Machine-learning estimates, not calculations

## hexagonal La2O3, Cr–Na defect pair (Cr_{i}–Na_{i})
surrogate hybrid DFT (HSE06) results
remark: shallow levels aren't counted
E_c − ε(−/2−): 0.02 eV